Estimated by a model fitted to DFT

Compound  System  Method  Binding energy for E_F pinned at mid-gap [eV]
zinc-blende AlAs  nearest-neighbor pair of nitrogen on the arsenic site and beryllium in place of one aluminum atom  estimated HSE06  0.05